* tetragonal SnRbCsTe3 (No. 82), T = 300 K: ML-DFT-r2SCAN lattice thermal conductivity κ_pure of isotopically pure material 0.266 W/m-K
* MgHgTe2 (P3m1), at 300 K: ML-r²SCAN+rVV10 lattice thermal conductivity κ_pure of isotopically pure material 1.51 W/m-K
* trigonal TaBiBaO6 (No. 163), T = 300 K: ML-DFT-r2SCAN lattice thermal conductivity κ_pure of isotopically pure material 2.89 W/m-K
* orthorhombic CRuTe4 (No. 17), T = 300 K: ML-DFT-r2SCAN lattice thermal conductivity κ_pure of isotopically pure material 6.2 W/m-K